Estimated by a model fitted to DFT

1. bixbyite In2O3, interstitial C atom adjacent to an interstitial K atom: estimated HSE06 hybrid DFT pair binding energy (positive means attraction) for E_F at the CBM 0.41 eV
2. MgO [Fm-3m], Sb on Mg's site next to a vacancy of O: surrogate HSE06 hybrid DFT pair binding energy (positive means attraction) for Sb_Mg (q = +1) + Va_O (q = 0) → (Sb_Mg-Va_O) (q = +1) 1.39 eV
3. 4H-SiC, substitutional Al on the Si site adjacent to substitutional N on the Si site: surrogate HSE06 hybrid DFT pair binding energy (positive means attraction) for Al_Si (q = -1) + N_Si (q = -1) → (Al_Si-N_Si) (q = -2) -0.11 eV
4. bromellite (BeO), vacant O site adjacent to an interstitial Cr atom: surrogate HSE06 hybrid DFT pair binding energy (positive means attraction) for Va_O (q = +1) + Cr_i (q = +1) → (Va_O-Cr_i) (q = +2) 1.88 eV
5. α-Al2O3, interstitial K atom adjacent to an interstitial Mn atom: ML-predicted HSE06 hybrid DFT pair binding energy (positive means attraction) for neutral defects 1.87 eV
6. monoclinic ZrO2 [P21/c, no. 14], substitutional Mg on the Zr site adjacent to substitutional Nb on the Zr site: surrogate HSE06 hybrid DFT pair binding energy (positive means attraction) for neutral defects 2.46 eV
7. beta-Ga2O3 [C2/m], C on O's site next to interstitial Ni: ML-estimated HSE06 hybrid DFT pair binding energy (positive means attraction) for C_O (q = 0) + Ni_i (q = +1) → (C_O-Ni_i) (q = +1) 0.75 eV
8. hexagonal La2O3 [P-3m1, no. 164], substitutional Y on the La site adjacent to an interstitial Li atom: surrogate HSE06 hybrid DFT pair binding energy (positive means attraction) for neutral defects 0.21 eV